Machine-learning estimates for materials that may not exist (not simulated directly):

When MgTiPd15Au2 (C2/m) is calculated with ML-DFT-r2SCAN, the longitudinal acoustic velocity is 4.53 km s⁻¹.

We ran ML-DFT-r2SCAN on ScCo4 (C2/m) and found that its longitudinal acoustic velocity is 5.67 km s⁻¹.

We ran ML-DFT-r2SCAN on monoclinic Pt3AlZn4 (P2_1/m) and found that its longitudinal acoustic velocity is 4.29 km s⁻¹.

We ran ML-DFT-r2SCAN on B2 YbIn and found that its longitudinal acoustic velocity is 2.95 km s⁻¹.